Compound  Symmetry  Case  Functional  Remark  Result
monoclinic Ni$_3$Sn$_4$(100)/rhombohedral Bi$_3$Se$_4$(0001)  -  -  ML-r²SCAN+rVV10  this method failed a lab check  interface separation energy 1.56 J/m^2
amorphous Al$_{0.71}$Y$_{0.29}$O$_{0.83}$N$_{0.45}$  -  -  ML-r²SCAN+rVV10  a learned potential made the glass  E$_{form}$ -2.69 eV atom⁻¹
amorphous Si$_{0.53}$Al$_{0.31}$Ta$_{0.16}$O$_{1.4}$N$_{0.35}$  -  -  an ML model of a learned potential  -  density (d) 3.55 g/cm³
cubic CoSi(110) on orthorhombic YAlO$_3$(001)  -  -  ML-r²SCAN+rVV10 with HSE06 band edges  this method failed a lab check  n-type barrier height 3.19 eV
BiMgRaO$_5$ (010)  #14  -  ML-DFT (r2SCAN)  -  VBM depth below vacuum 5.62 eV
Ni$_2$RuIn  #225  -  ML-DFT (r2SCAN)  -  intraband plasma frequency 4.79 eV
YMgGe  #139  -  ML-DFT (r2SCAN)  -  predicted E$_g$ 0.00 eV
Zr$_3$ZnGa$_3$ (001)  #12  -  ML-DFT (r2SCAN)  -  surface energy per unit area 1.70 J/m^2
amorphous Y0.5Si0.5O1.07N0.46 on GaN  -  -  ML-r²SCAN with hybrid band edges  a learned potential made the glass; this method failed a lab check  electron injection barrier 2.11 eV
GdTa$_6$H$_2$Se$_2$Cl$_{15}$  #2  300 K  ML-r²SCAN+rVV10  -  lattice contribution to thermal conductivity in the isotopically pure limit 1.97 W/(m K)
ZnAlBO4  P1  -  ML-DFT (r2SCAN)  -  static dielectric constant κ 7.3
hexagonal WC(10$\bar{1}$0)/orthorhombic Ca$_2$Sn(101)  -  -  ML-r²SCAN+rVV10  this method failed a lab check  interface separation energy 2.27 J/m^2